Surrogate-model predictions

According to surrogate r²SCAN+rVV10, the cubic Pd₁₆S₇ (110)/β-Mo₂N (101) interface has a work of separation of 4.53 J/m².
At the surrogate r²SCAN+rVV10 level, the ilmenite-type CaSnO₃ (101̄4)/tetragonal AlGaAs₂ (112) [zincblende (110)] interface shows a work of separation of 1.57 J/m².
At the surrogate r²SCAN+rVV10 level, the CrB-type TaB (111)/orthorhombic PbCl₂ (100) interface (remark: this method failed a lab check: work of separation) shows a work of separation of 1.24 J/m².
At the surrogate r²SCAN+rVV10 level, the TaN (101̄0) (P6̄m2)/cubic Pd₁₃Te₃ (100) interface shows a work of separation of 1.76 J/m².
At the surrogate r²SCAN+rVV10 level, Pb (111) in contact with rutile-structured GeO₂ (100) (remark: this method failed a lab check: a work of adhesion's change between two substrates) shows a work of separation of 0.47 J/m².
According to surrogate r²SCAN+rVV10, the C15 NdMg₂ (111)/cubic LuRh₂ (111) interface has a work of separation of 3.46 J/m².
According to surrogate r²SCAN+rVV10, the monoclinic MoO₂ (010)/tetragonal Ta₂Ni (211) interface has a work of separation of 3.56 J/m².
According to surrogate r²SCAN+rVV10, the monoclinic MoO₂ (010)/fergusonite GdNbO₄ (110) interface (remark: this method failed a lab check: work of separation) has a work of separation of 1.04 J/m².